Every entry in this file is a machine-learned estimate of what the listed functional would return, not a calculated or measured result. Some random noise has been added.

If ML-estimated HSE06 is used for a complex of one sulfur atom adsorbed on the sheet and an adsorbed lithium atom at nearest-neighbour separation in 1L WS2, the resulting association energy (energy released on pairing, with all species neutral) is 1.8 eV.
ML-estimated HSE06 puts the association energy for neutral pair from neutral constituents (energy released on pairing) for the Si_Al–W_i center in alpha-alumina at 0.82 eV.
Entry for the interface between Na (110) and B-terminated aluminium diboride-type ZrB2 (0001) containing 3.8 nitrogen atoms per square nanometre (remark: this method has passed no lab check, and failed one on pairs that react): ML-estimated r2SCAN+rVV10 relaxed work of separation = about 1.7 J m⁻².
Within the ML-estimated HSE06 approximation, the incremental binding energy (separate cluster and interstitial minus the combined complex, all neutral) for a single SbV defect in diamond cubic elemental silicon (Fd-3m, #227) with an extra chromium atom between lattice sites attached takes the value 2.5 eV.
For the binding energy (neutral pair from neutral constituents, > 0 is attractive) of the Se_Si-Hf_Si associate in diamond cubic Si (No. 227), ML-estimated HSE06 yields 1.5 eV.
Turning to V(Ga)–W(i) in CuAu-I ordered GaInAs2 (No. 115, alloy with ordered site occupancy), the ML-estimated HSE06 pairing energy (neutral defects, energy cost of separating the pair) amounts to 3.6 eV.
For the binding energy (positive if they attract) (between neutral defects) for Mn on Ge's site next to interstitial Al in diamond-cubic Ge (Fd-3m), the ML-estimated HSE06 value is 2.27 eV.
ML-estimated HSE06 | the complex formed by substitutional tellurium and an oxygen interstitial defect in Ge | E$_{bind}$ (> 0 is attractive) for neutral pair from neutral constituents | 0.9 eV
[ML-estimated r²SCAN] The solute segregation energy (energy with the dopant at its preferred interface site less that with it in the semiconductor) for hafnium at an interstitial site at the Sr5Ge3/Si (110) interface (remark: an idealized interface) is about -1.8 eV.
Here the defect binding energy (pair and separate parts all uncharged, positive means bound) for the first-neighbour pair formed by the carbon-on-Te substitution and a single nitrogen atom replacing Mo in 1L MoTe2 is given by ML-estimated HSE06 as 1.5 eV.
In the case of the Nb (110)/rock salt-type MgO (001) stack with chlorine at a coverage of 0.56 ML between the layers (remark: this method failed a lab check: a work of adhesion's change between two substrates), the relaxed film-substrate work of separation from ML-estimated r2SCAN+rVV10 is about 0.7 J m⁻².
[ML-estimated HSE06] The pair binding energy (neutral pair from neutral constituents, positive means attraction) for a pair made of hydrogen replacing germanium and oxygen replacing silicon (H_Ge–O_Si) in zinc-blende SiGe (alloy with ordered site occupancy) is 2.21 eV.
For a defect pair of an interstitial vanadium atom and an interstitial sodium atom in beta-gallium sesquioxide (C2/m), ML-estimated HSE06 gives the binding energy (neutral pair from neutral constituents, positive if bound) as 0.6 eV.
The ML-estimated r2SCAN+rVV10 work of adhesion (energy per area to part the interface into relaxed surfaces, leaving the impurity where the energy is lower) for the Ru (0001)-on-GeO2 (0001) (quartz type) interface carrying boron impurities at 1.2e15 cm⁻² (remark: this method failed a lab check: a work of adhesion's change between two substrates) is about 1.44 J m⁻².
The short answer is that the ML-estimated r²SCAN segregation energy (dopant energy at the best interface site minus that inside the semiconductor) for an interstitial oxygen atom located at the Ge (001)/W boundary (remark: an idealized interface) is -0.9 eV.
In ML-estimated HSE06, the binding energy (positive if they attract) (between neutral defects) associated with the carbon interstitial neighboring the aluminum interstitial in CuAu-I ordered In₀.₅Ga₀.₅As (atomically ordered alloy) is about 1.9 eV.
